Surrogate-model predictions

Na(110) bonded to Nb2O5(110) by ML-estimated r2SCAN+rVV10 (remark: this method failed a lab check: a work of adhesion's change between two substrates) => reversible work per unit area to separate the interface into two free surfaces 1.41 J m-2
Fe2P-type Pd2Si(10-10)/cubic YH2(110) by ML-estimated r2SCAN+rVV10 => work per unit area to separate the interface into two free surfaces 2.09 J m-2
rhombohedral KNdTe2(10-14)/cubic SiC2N4(100) by ML-estimated r2SCAN+rVV10 => work per unit area to separate the interface into two free surfaces 0.66 J m-2
cubic FeNi3(100)/cubic C(100) by ML-estimated r2SCAN+rVV10 (remark: this method failed a lab check: work of separation) => work per unit area to separate the interface into two free surfaces 6.97 J m-2
hexagonal Hf5Ge3(10-10)/orthorhombic FeB(210) by ML-estimated r2SCAN+rVV10 => work per unit area to separate the interface into two free surfaces 3.85 J m-2
R-3m Bi(01-12) on P63/mmc Ti2GaC(0001) by ML-estimated r2SCAN+rVV10 => work per unit area to separate the interface into two free surfaces 3.07 J m-2
orthorhombic MgB4(001)/triclinic HfZrO4(110) [baddeleyite (110)] by ML-estimated r2SCAN+rVV10 => work per unit area to separate the interface into two free surfaces 1.59 J m-2
orthorhombic CaTi2O4(010)/orthorhombic CuTe(001) by ML-estimated r2SCAN+rVV10 => work per unit area to separate the interface into two free surfaces 1 J m-2
cubic KMgF3(110)/cubic MgAl2O4(110) by ML-estimated r2SCAN+rVV10 => work per unit area to separate the interface into two free surfaces 2.09 J m-2
zircon-type ThSiO4(100)/orthorhombic Ag2GeS3(110) by ML-estimated r2SCAN+rVV10 => work per unit area to separate the interface into two free surfaces 0.76 J m-2
tetragonal RbN3(001)/tetragonal ThOS(001) by ML-estimated r2SCAN+rVV10 => work per unit area to separate the interface into two free surfaces 0.58 J m-2
Ag(111) bonded to Ta2C(01−12) by ML-estimated r2SCAN+rVV10 (remark: this method has passed no lab check, and failed one on pairs that react) => reversible work per unit area to separate the interface into two free surfaces 2.46 J m-2